ML-r²SCAN+rVV10 with HSE06 band edges predicts that Sc4C3(100) covered by In(110) (remark: this method failed a lab check) has an n-SBH of 0.65 eV.

ML-r²SCAN+rVV10 with HSE06 band edges predicts that P63/mmc Sr(0001) on Fm-3m Na2Te(110), fit 2 (remark: this method failed a lab check) has an n-SBH of 0.23 eV.